Machine-learning estimates, not calculations

compound  space group  case  functional  remark  result
bixbyite Y2O3  -  +1 state of diffusing N interstitials  surrogate HSE06  -  kinetic barrier to long-range diffusion 2.05 eV
fluorite CaF2  -  Ta substituting Ca and migrating via a Ca vacancy with charge -2  ML-r2SCAN  -  energy barrier for diffusion (excluding formation) 2.52 eV
rutile TiO2  -  F at an interstitial site next to N at a site normally held by O  ML-estimated HSE06  -  binding energy (positive if they attract) (N_O(-1) + F_i(-1) → N_O–F_i(-2)) -0.02 eV
beta-Ga2O3  C2/m  Ga vacancy beside a Te_O substitution  ML-HSE06  shallow levels aren't counted  thermodynamic +3/+1 level above the valence band 2.09 eV
3C-SiC  -  vacancy-mediated Hf_Si (V_Si partner) with charge -1  ML-predicted HSE06  -  migration barrier 4.38 eV
wurtzite AlN  P63mc  Be replacing an Al atom next to interstitial Cl  ML-predicted HSE06  -  binding energy (Fermi level at the conduction band's bottom) 0.19 eV
cubic BN  -  interstitial Fe atom and Zr on the B sublattice on neighbouring sites  surrogate HSE06  -  charge-conserving binding energy for Zr_B(-1) + Fe_i(0) → Zr_B–Fe_i(-1) 1.87 eV
zinc-blende InP  F-43m  Be on the In site paired with O replacing a P atom  estimated HSE06  -  stabilization energy of the pair in Be_In(-1) + O_P(+1) → Be_In–O_P(0) 0.7 eV
alpha-quartz SiO2  P3221  substitutional Ge on the Si site next to interstitial Si  ML-estimated HSE06  -  fixed-charge binding energy (q = 0) 1.5 eV
InGaZnO4  P2/m  substitutional Ca on the In sublattice paired with Li in place of one Zn atom, an ordered alloy  ML-predicted HSE06  -  fixed-charge binding energy for Ca_In(0) + Li_Zn(0) → Ca_In–Li_Zn(0) 0.33 eV
polar orthorhombic HfO2  -  Nb occupying one Hf site adjacent to Mg at a site normally held by Hf  surrogate HSE06  shallow levels aren't counted  +2/+1 ionization level above the VBM 0.61 eV
WS2  P63/mmc  interstitial Ta diffusion, bulk 2H, charge +3  ML-predicted r2SCAN  -  migration enthalpy 1.45 eV
α-Al2O3  -  F_O-Co_i pair  ML-estimated HSE06  -  binding energy (positive if they attract) (F_O(+1) + Co_i(-1) → F_O–Co_i(0)) 1.36 eV
monoclinic ZrO2  P21/c  interstitial C directly beside the N_i defect  ML-HSE06  shallow levels aren't counted  -1/-2 thermodynamic level (from VBM) 4.13 eV
germanium  -  In_Ge-Si_Ge pair  estimated HSE06  -  energy gain upon In_Ge(-1) + Si_Ge(0) → In_Ge–Si_Ge(-1) 0 eV
hexagonal La2O3  -  N occupying one O site adjacent to interstitial Na  surrogate HSE06  -  energy lowering upon pairing, N_O(+4) + Na_i(+1) → N_O–Na_i(+5) -0.24 eV
tetragonal GeO2  -  single Zn atom replacing Ge paired with substitutional Be on the Ge site at nearest-neighbour distance  ML-estimated HSE06  -  binding energy (attraction positive) for Be_Ge(+1) + Zn_Ge(0) → Be_Ge–Zn_Ge(+1) 1.13 eV
c-In2O3  -  tungsten on the indium site paired with a W_In substitution  estimated HSE06  shallow levels aren't counted  +5/+4 charge-state transition energy above the VBM 1.85 eV
litharge-type SnO  -  Te_int carrying total charge +1  ML-predicted r2SCAN  -  migration energy 0.82 eV
wurtzite GaN  P63mc  one Li atom in place of a host Ga atom next to the Re_Ga substitutional defect  ML-estimated HSE06  -  binding energy (positive if they attract) (Li_Ga(-1) + Re_Ga(+3) → Li_Ga–Re_Ga(+2)) 1.91 eV
TeZn  -  migration of the vanadium interstitial, neutral  ML-predicted r2SCAN meta-GGA  -  migration barrier 0.99 eV
CuAu-I ordered InGaAs2  P-4m2  Ba in place of one Ga atom paired with a Mn_Ga substitution, an ordered alloy  ML-HSE06  -  complex binding energy for total charge 0 0.42 eV
WSe2  P63/mmc  Zr migration by the interstitial mechanism, bulk 2H, charge +1  ML-r2SCAN  -  diffusion barrier 1.86 eV
diamond  -  Te-on-C substitution directly beside Sn on the C sublattice  surrogate HSE06  shallow levels aren't counted  +1/0 charge-state transition energy above the VBM 2.98 eV